Surrogate-model predictions

Compound & Symmetry & System & Theory & Result \\
\hline
zircon-type ZrSiO4 & - & nearest-neighbor pair of substitutional La on the Zr sublattice and C in place of one Zr atom & estimated HSE06 & energy released by the reaction C_Zr(0) + La_Zr(-1) → C_Zr–La_Zr(-1) 0.65 eV \\
diamond cubic Si & Fd-3m & first-neighbour pair formed by one Na atom in an interstitial position and interstitial Si & ML-HSE06 & fixed-charge binding energy (q = -1) 1.23 eV \\
A-La2O3 & - & Mn on La's site next to N on O's site & estimated HSE06 & binding energy (positive if they attract) (Mn_La(+1) + N_O(+4) → Mn_La–N_O(+5)) 1.12 eV \\
bulk hexagonal BN & - & one Ca atom in place of a host B atom with P at a site normally held by B as its nearest neighbour & estimated HSE06 & Fermi-level-dependent binding energy at mid-gap 2.55 eV \\
CuAu-type InGaAs2 & - & beryllium atom occupying an indium site next to magnesium at an indium site, an ordered alloy & ML-predicted HSE06 & binding energy (positive if they attract) (Fermi level at mid-gap) -0.28 eV \\
monoclinic HfO2 & P21/c & F atom occupying an O site paired with Li on the Hf site & ML-estimated HSE06 & complex binding energy, F_O(+1) + Li_Hf(+1) → F_O–Li_Hf(+2) 0.2 eV \\
wurtzite ZnO & - & silicon on the zinc site beside calcium substituting for zinc & surrogate HSE06 & energy released by the reaction Ca_Zn(0) + Si_Zn(+2) → Ca_Zn–Si_Zn(+2) 0.14 eV \\
wurtzite GaN & P63mc & nearest-neighbour configuration of a single Mn atom replacing Ga and the Zn-on-Ga substitution & surrogate HSE06 & stabilization energy of the pair in Mn_Ga(+1) + Zn_Ga(-1) → Mn_Ga–Zn_Ga(0) 0.67 eV \\
beta-Si3N4 & - & Cd_Si-Fe_Si complex & estimated HSE06 & defect-pair binding energy for Cd_Si(-2) + Fe_Si(-2) → Cd_Si–Fe_Si(-4) -1.86 eV \\
zinc-blende CdTe & F-43m & single Ag atom replacing Cd adjacent to a single I atom replacing Te & ML-estimated HSE06 & defect-pair binding energy for Ag_Cd(-1) + I_Te(+1) → Ag_Cd–I_Te(0) 0.5 eV \\
beta-Ga2O3 & C2/m & Nb substituting for Ga beside substitutional Fe on the Ga sublattice & ML-predicted HSE06 & binding energy (attraction positive) for Fe_Ga(0) + Nb_Ga(0) → Fe_Ga–Nb_Ga(0) 0.37 eV \\
bixbyite In2O3 & - & As_In-V_O pair & ML-predicted HSE06 & reaction energy gain for As_In(+2) + v_O(+2) → As_In–v_O(+4) -0.82 eV \\
zinc-blende SiGe & F-43m & B on Si's site next to Zn on Si's site, an ordered alloy & surrogate HSE06 & reaction energy gain for B_Si(-1) + Zn_Si(-2) → B_Si–Zn_Si(-3) -0.57 eV \\
quartz-type GeO2 & - & V_Ge defect adjacent to Zn substituting for Ge & ML-predicted HSE06 & binding energy of the complex formed via Zn_Ge(+1) + v_Ge(0) → Zn_Ge–v_Ge(+1) 2.56 eV \\
zinc-blende AlAs & - & P at a site normally held by Al immediately neighbouring the Re_Al substitutional defect & surrogate HSE06 & binding energy for P_Al(+2) + Re_Al(+1) → P_Al–Re_Al(+3) -0.5 eV \\
Cu2O & Pn-3m & extra H atom between lattice sites directly beside Sn substituting for Cu & estimated HSE06 & E_B (neutral) 1.1 eV \\
zinc-blende GaAs & - & S occupying one As site with a single Ti atom replacing Ga as its nearest neighbour & ML-predicted HSE06 & binding energy at E_F = the conduction band's bottom 0.3 eV \\
baddeleyite (ZrO2) & - & Fe_Zr-V_Zr pair & estimated HSE06 & binding energy (positive if they attract) (Fe_Zr(-1) + v_Zr(-1) → Fe_Zr–v_Zr(-2)) 0.32 eV \\
alpha-quartz SiO2 & - & first-neighbour pair formed by the O monovacancy and substitutional Fe on the Si site & ML-HSE06 & binding energy associated with Fe_Si(0) + v_O(0) → Fe_Si–v_O(0) 2.42 eV \\
diamond-cubic Ge & - & nearest-neighbour pair of the Cu interstitial and the P_Ge substitutional defect & ML-predicted HSE06 & complex binding energy with E_F at the valence band's top -0.31 eV \\
α-Al2O3 & - & Co_i defect paired with C at an interstitial site at nearest-neighbour distance & ML-predicted HSE06 & binding energy for E_F pinned at mid-gap 1.3 eV \\
4H-SiC & - & nearest-neighbor pair of an extra, interstitial oxygen atom and a lithium interstitial & estimated HSE06 & binding energy (positive if they attract) (Li_i(+1) + O_i(0) → Li_i–O_i(+1)) 1.06 eV \\
C & Fd-3m & nearest-neighbour configuration of P substituting for C and one Ga atom in place of a host C atom & ML-predicted HSE06 & binding energy (positive if they attract) (Ga_C(+1) + P_C(+1) → Ga_C–P_C(+2)) -0.65 eV \\
wurtzite AlN & - & nearest-neighbor pair of interstitial sodium and an arsenic atom occupying a nitrogen site & ML-HSE06 & binding energy (positive if they attract) (As_N(+3) + Na_i(+1) → As_N–Na_i(+4)) -0.92 eV \\
cubic InP & F-43m & Ca_In-Be_i complex & ML-predicted HSE06 & fixed-charge binding energy for Ca_In(-1) + Be_i(+2) → Ca_In–Be_i(+1) 1.01 eV \\
zinc-blende BAs & - & substitutional Ge on the B site with Ti occupying one B site as its nearest neighbour & surrogate HSE06 & neutral binding energy 0.06 eV \\
bixbyite Sc2O3 & - & complex of Cl replacing an O atom and Zn in place of one Sc atom & estimated HSE06 & binding energy (positive if they attract) (Cl_O(-1) + Zn_Sc(-1) → Cl_O–Zn_Sc(-2)) 1.48 eV \\
rock-salt MgO & - & nearest-neighbor pair of interstitial C and Al in place of one Mg atom & ML-predicted HSE06 & energy released by the reaction Al_Mg(+1) + C_i(+1) → Al_Mg–C_i(+2) -0.14 eV \\
zinc-blende GaP & - & La substituting for Ga as a nearest neighbour of the Al-on-Ga substitution & estimated HSE06 & binding energy (positive if they attract) (Al_Ga(0) + La_Ga(0) → Al_Ga–La_Ga(0)) 0.06 eV \\
crystalline InGaZnO4, with Ga and Zn ordered in rows & - & first-neighbour pair formed by substitutional As on the In site and Mg at a site normally held by Ga & estimated HSE06 & binding energy of the +1 complex 0.76 eV \\
rhombohedral LaAlO3 & R-3c & Re on La's site next to Si on O's site & surrogate HSE06 & binding energy (positive if they attract) (Re_La(+2) + Si_O(+2) → Re_La–Si_O(+4)) 1.45 eV \\
rutile SnO2 & - & C_Sn-O_i complex & ML-predicted HSE06 & complex binding energy for total charge +3 1.26 eV \\